Surrogate-model predictions

Formula; Functional; Remark; Work of separation [J m-2]
Imma BaPbO3(001) on R-3 Ba2BiSbO6(11-20); estimated r2SCAN+rVV10; -; 1.66
P6/mmm YB2(10-11) on Pm-3m Ni3Si(111); estimated r2SCAN+rVV10; -; 3.31
tetragonal In(001) on orthorhombic HfGe2(001); estimated r2SCAN+rVV10; -; 1.39
tetragonal Pd4Se(100) on orthorhombic CuSe2(010); estimated r2SCAN+rVV10; -; 2.05
cubic PdSb2(110) on cubic Cu(111); estimated r2SCAN+rVV10; -; 2.15
cubic ScRh3(100) on tetragonal ZrH2(101); estimated r2SCAN+rVV10; -; 3.83
orthorhombic NiSb2(010) on cubic LuS(100); estimated r2SCAN+rVV10; -; 1.36
tetragonal Hf2Si(001) on rhombohedral RbIO3(11-20); estimated r2SCAN+rVV10; this method failed a lab check: work of separation; 6.12
cubic InP(100) on cubic Rb2Se(110); estimated r2SCAN+rVV10; -; 0.67
Pnnm Bi2O2S(110) on Fdd2 Au2O3(100); estimated r2SCAN+rVV10; -; 2.29
Cr(110)/Si-ended Mo3Si(110) interface; estimated r2SCAN+rVV10; this method has passed no lab check, and failed one on pairs that react; 4.29
Fd-3m LaPt2(110) on Ibam SiS2(010); estimated r2SCAN+rVV10; this method failed a lab check: work of separation; 0.76